Values estimated by a neural network (not simulated directly).

According to ML-r2SCAN+U and HSE06, LaMgO6SnV (space group Pc) has a static relative permittivity of 19.7.
According to ML-r²SCAN, NiPd3Si8Sn4Sr4 (space group P4mm) has a bulk modulus of 77 GPa.
According to an ML model of a dielectric-dependent hybrid with spin–orbit coupling, β-AlGaO3/β-Al0.25In0.25Ga1.5O3, pseudomorphic on β-Al1.5Ga0.5O3(−201) (remark: this method failed a lab check) has a conduction band lineup (second layer measured from the first layer) of -0.89 eV.
According to ML-r²SCAN, B12Ru7 (space group Immm) has a bulk modulus of 307 GPa.
According to ML-r²SCAN, Ta6VW5 (space group Immm) has an estimated energy band gap of 0.00 eV.
At the ML-r²SCAN level, the (10-11) surface plane of C2InMgZr4 (space group P-6m2) shows a γ_surf of 1.70 J m⁻².
According to ML-r²SCAN, a-Ti0.62La0.27Al0.11O1.81 (remark: a learned potential made the glass) has a static k value of 25.0.
At the ML-r²SCAN level, NaTiNH (space group P4/mmm) shows a bare plasma frequency ωpl of 3.58 eV.
At the ML-r²SCAN level, the (10-11) surface plane of Mo3N3Nb5Pt4 (space group R-3) shows a DFT-r2SCAN CO adsorption energy of -2.36 eV.
According to ML-r2SCAN+rVV10, a-Si0.67Ge0.22B0.11O1.945 (remark: a learned potential made the glass) has a formation energy per atom (E_form) of -2.64 eV atom⁻¹.
At the ML-r2SCAN+rVV10 level, hexagonal CaIn2P2 (10-10) on a rock-salt TbN (100) substrate (remark: this method failed a lab check) shows an interfacial work of separation of 0.67 J m⁻².
According to ML-r2SCAN+D3, a-Cs7Ge62Se31 (remark: a learned potential made the glass) has a formation energy per atom (ΔEf) of -0.18 eV atom⁻¹.
According to ML-HSE, AlCaInSe4 (space group P4/nbm) has a high-frequency dielectric constant ε∞ of 5.92.
According to ML-r²SCAN, ZnCo2CuGe (space group P-3m1) has a formation energy from the elements of 0.02 eV atom⁻¹.
According to ML-r2SCAN+rVV10, B2H5C5IN (space group P2_1/c) has an effective mass of holes of 3.00 m0.
At the ML-r²SCAN level, IrKTe3 (space group P2_1/m) shows an estimated energy band gap of 0.00 eV.